Rough figures, taken from calculations and perturbed at random.

Note on the Si0.5Ge0.5/Ge(001) heterojunction with an interfacial Ge or Si atom replaced by Mg (at a coverage of 1.55 × 10¹⁴ atoms cm⁻²) (remark: the alloy is an ordered stand-in): energy relative to the main interface site (in place of Si, in the first atomic layer of Si0.5Ge0.5) with approximate DFT (r2SCAN) is 0.20 eV.
Within approximate DFT (r2SCAN), the energy relative to the main interface site (as an interstitial, in the interior of Ge) for Cu as an interstitial at the interface of Ge on Si(111) (1.95×10¹⁴ per cm²) (remark: another sort of site lies lower) comes to 0.6 eV.
When Te in place of Ge or Si at the interface of Si0.5Ge0.5 on Ge(001) (1.55×10¹⁴ per cm²) (remark: the alloy is an ordered stand-in) is treated with approximate DFT (r2SCAN), the energy relative to the main interface site (in place of Ge, in the interior of Ge) is about 0.22 eV.
The short answer is that the approximate DFT (r2SCAN) energy relative to the main interface site (in place of Si, in the interior of Si) for Al_Ge or Al_Si at the Si0.5Ge0.5/Si(111) interface (at a coverage of 1.95 × 10¹⁴ atoms cm⁻²) (remark: the alloy is an ordered stand-in) is 0.34 eV.
For substitutional Sb on the As site at the In0.25Ga0.75As/GaAs(001) interface (at a coverage of 1.56 × 10¹⁴ atoms cm⁻²), the energy relative to the main interface site (in place of As, in the fourth atomic layer of GaAs) expected from approximate DFT (r2SCAN) is about 0.0 eV.
With exchange and correlation described by approximate hybrid DFT (HSE06), the energy relative to the main interface site (in place of Ge, in the first atomic layer of Ge) for B substituting for Ge or Si at the Ge/Si(111) heterointerface (at a coverage of 1.95 × 10¹⁴ atoms cm⁻²) is about -0.07 eV.
